Sm2NiAs2 (P63/mmc) was studied in ML-r2SCAN (remark: 4f levels left out), where its estimated energy gap equals 0.00 eV. Ca<sub>2</sub>MnTaO<sub>6</sub> (P-1) was studied in ML-r2SCAN+U, where its estimated energy gap equals 1.21 eV. Within ML-r2SCAN, La<sub>2</sub>InGe (P2<sub>1</sub>/m) is found to have an estimated energy gap of 0.00 eV. YAu8Al2 (C2/m) was studied in ML-r2SCAN, where its estimated energy gap equals 0.00 eV. Si<sub>2</sub>Ni<sub>3</sub>Ru<sub>6</sub>Rh<sub>2</sub> (P321) was studied in ML-r2SCAN, where its estimated energy gap equals 0.00 eV. Within ML-r2SCAN, CaAs (P-62m) is found to have an estimated energy gap of 0.05 eV. Within ML-r2SCAN, Cs<sub>5</sub>Mg<sub>2</sub>Au<sub>3</sub> (P2<sub>1</sub>3) is found to have an estimated energy gap of 0.00 eV. Within ML-r2SCAN, Rh5AgGa4 (P4/mmm) is found to have an estimated energy gap of 0.00 eV. Y<sub>4</sub>Cu<sub>3</sub>Ag (P4/mmm) was studied in ML-r2SCAN, where its estimated energy gap equals 0.00 eV. Bi6MgO4(NbO4)4 (P-1) was studied in ML-r2SCAN, where its estimated energy gap equals 2.97 eV. Ca<sub>3</sub>LaH<sub>9</sub> (Cm) was studied in ML-r2SCAN, where its estimated energy gap equals 1.98 eV. Within ML-r2SCAN, FePtO3 (Cmmm) is found to have an estimated energy gap of 0.00 eV.